A fitted model's guesses for known or invented materials.

1. (110)-oriented Ge3N4 surface in P-43m: ML-r2SCAN+rVV10 ionization potential 6.0 eV
2. Cu (001) on a Ru-ended RuSi (111) substrate: ML-r2SCAN+rVV10 (remark: this method failed a lab check) work of separation 3.2 J/m²
3. yttrium rhodium silicide Y4Rh7Si6 in Im-3m: ML-r2SCAN plasma frequency 2.7 eV
4. amorphous Al42Nb31Ti27 oxide: ML-r2SCAN+rVV10 (remark: a learned potential made the glass) Young's modulus 116 GPa